Estimated by a model fitted to DFT

## 2H-AlN, P substituting for Al paired with a Cl interstitial
ML-estimated HSE06 results
binding energy (positive if they attract) (P_Al(+2) + Cl_i(+1) → P_Al–Cl_i(+3)): -0.95 eV